These calculated values have been blurred a little, so none is exact

Q: What does approximate HSE06 give for germanium diffusing interstitially in θ-alumina [C2/m] (charge state +4) (remark: In r2SCAN a form with the displaced host atom further from the guest, or the host further rearranged, lies up to 0.2 eV below the lowest compact form)?
A: The E_m along [0 1 0] is 2 eV.

Task: estimate the approximate r2SCAN result for Ru migration by the interstitial mechanism in SiC [F-43m] (3C, charge +2).
Answer: migration barrier for 3D diffusion 3.06 eV

Task: estimate the approximate HSE06 result for Sc migration by the vacancy mechanism in GaAs [F-43m] (zinc-blende, on Ga's site, paired with a vacancy of Ga, charge -3).
Answer: migration barrier for 3D diffusion 1.93 eV

Q: What does approximate r2SCAN give for aluminum diffusing interstitially in α-quartz silica [P3_221] (charge state +1)?
A: The E_m along [0 0 1] is 1.39 eV.

Task: estimate the approximate HSE06 result for hafnium diffusing interstitially in ordered zinc-blende SiGe [F-43m] (charge state 0, unpaired electrons: 2) (remark: If the spin changes on the way, to 0 unpaired electrons, the barrier in HSE06 could be as low as 1.75 eV).
Answer: migration barrier for 3D diffusion 1.64 eV

Q: What does approximate r2SCAN give for Al migration by the vacancy mechanism in CoSi2 [Fm-3m] (fluorite-type, on Co's site, paired with a vacancy of Co)?
A: The migration barrier for 3D diffusion is 2.66 eV.

Task: estimate the approximate r2SCAN result for Ti migration by the interstitial mechanism in HfSiO4 [I41/amd] (zircon-type, charge +2, unpaired electrons: 2).
Answer: E_m along [0 0 1] 0.57 eV

Task: estimate the approximate r2SCAN result for gallium diffusing interstitially in hexagonal lanthanum oxide [P-3m1] (charge state +1).
Answer: energy barrier for migration within the (0 0 1) plane 1.49 eV

Task: estimate the approximate HSE06 result for vacancy-mediated nitrogen diffusion on the sulfur sublattice in bulk 2H-molybdenum disulfide [P6_3/mmc] (charge state -1, unpaired electrons: 2).
Answer: energy barrier for migration within the (0 0 1) plane 3 eV

Task: estimate the approximate HSE06 result for molybdenum diffusing interstitially in bixbyite indium oxide [Ia-3] (charge state +3, unpaired electrons: 3) (remark: At the lowest form or the saddle a carrier is only weakly bound, and spreads over much of the supercell).
Answer: migration barrier for 3D diffusion 2.59 eV

Task: estimate the approximate HSE06 result for Ar migration by the interstitial mechanism in AlAs [F-43m] (zinc-blende, charge 0).
Answer: migration barrier for 3D diffusion 0.94 eV